Predictions of a model fitted to DFT for materials that may not exist (not calculations)

| Crystal | Space group | Method | Shear modulus [GPa] |
|---|---|---|---|
| Ga₁₂Co₃Si₆Ir₇ | Pmmm, orthorhombic | ML-DFT-r2SCAN | 76 |
| Zr₂MoC₃ | Immm, orthorhombic | ML-DFT-r2SCAN | 185 |
| Nb₂CrRu | Fm3̄m, cubic | ML-DFT-r2SCAN | 99 |
| Rb6Ba3Co5Pt7Au12 | Pmma | ML-DFT-r2SCAN | 20.7 |